Machine-learning estimates, not calculations

{"formula": "carbon (C)", "sg": "No. 227", "case": "nearest-neighbor Si_C–Fᵢ pair", "xc": "estimated HSE06", "remark": "shallow levels aren't counted", "acceptor ionization energy (0/-) [eV]": 0.77}
{"formula": "wurtzite aluminium nitride", "sg": "No. 186", "case": "nearest-neighbor As_N–B_Al pair", "xc": "ML-predicted HSE06", "binding energy of the complex (neutral pair from neutral constituents, positive = bound) [eV]": 1.19}
{"formula": "elemental silicon-I", "case": "nearest-neighbor Ge_Si–Pd_Si pair", "xc": "ML-HSE06", "binding energy of the complex ((Ge_Si-Pd_Si)⁺ from Ge_Si⁰ + Pd_Si⁺, positive = bound) [eV]": 0.07}
{"formula": "beta-carborundum", "case": "nearest-neighbor Al_Si–Cl_Si pair", "xc": "ML-HSE06", "remark": "shallow levels aren't counted", "donor ionization energy (+/0) [eV]": 0.72}
{"formula": "alpha-tin(II) oxide", "case": "nearest-neighbor Cl_O–Ga_Sn pair", "xc": "ML-predicted HSE06", "binding energy of the complex (neutral pair from neutral constituents, positive = bound) [eV]": 0.96}
{"formula": "ZnTe", "sg": "F-43m", "case": "W migration by the interstitial mechanism, zinc-blende, charge +3", "xc": "ML-predicted r2SCAN", "migration barrier [eV]": 1.5}
{"formula": "ferroelectric orthorhombic hafnium dioxide", "case": "nearest-neighbor Mo_Hf–V_O pair", "xc": "ML-HSE06", "remark": "shallow levels aren't counted", "transition level (4+/3+) above Ev [eV]": 2.35}
{"formula": "wurtzite gallium mononitride", "sg": "No. 186", "case": "nearest-neighbor S_N–V_Ga pair", "xc": "ML-estimated HSE06", "binding energy of the complex (neutral pair from neutral constituents, positive = bound) [eV]": 4.02}
{"formula": "YF3", "sg": "Pnma", "case": "Be migration by the interstitial mechanism, orthorhombic, charge +2", "xc": "ML-estimated r2SCAN", "migration barrier [eV]": 0.86}
{"formula": "zinc-blende CdTe", "sg": "F-43m", "case": "Mg on Cd's site next to interstitial Cu", "xc": "ML-estimated HSE06", "binding energy of the complex (EF = Ev + Eg/2, positive = bound) [eV]": 0.09}
{"formula": "zinc-blende ZnS", "sg": "F-43m", "case": "N on S's site next to Na on Zn's site", "xc": "estimated HSE06", "remark": "shallow levels aren't counted", "double acceptor level (-/2-) above Ev [eV]": 1.19}
{"formula": "alpha-aluminium oxide", "case": "nearest-neighbor Sn_Al–W_Al pair", "xc": "surrogate HSE06", "remark": "shallow levels aren't counted", "triple acceptor level (2-/3-) above Ev [eV]": 7.63}
{"formula": "CuAu-I ordered In₀.₅Ga₀.₅As", "sg": "No. 115", "case": "nearest-neighbor Crᵢ–Cuᵢ pair, an ordered alloy", "xc": "estimated HSE06", "remark": "shallow levels aren't counted", "double donor level (2+/+) below Ec [eV]": 0.07}
{"formula": "α-germanium", "case": "complex formed by substitutional vanadium and substitutional vanadium", "xc": "estimated HSE06", "binding energy of the complex ((vanadium_Ge-vanadium_Ge)⁰ from vanadium_Ge⁻ + vanadium_Ge⁺, positive = bound) [eV]": 0.99}
{"formula": "beta-trisilicon tetranitride", "sg": "No. 176", "case": "nearest-neighbor Hf_Si–V_N pair", "xc": "surrogate HSE06", "binding energy of the complex (EF = Ev + Eg/2, positive = bound) [eV]": 1.92}
{"formula": "wurtzite ZnO", "sg": "P63mc", "case": "vacancy of O next to interstitial Cl", "xc": "ML-predicted HSE06", "remark": "shallow levels aren't counted", "transition level (3+/+) above Ev [eV]": 0.9}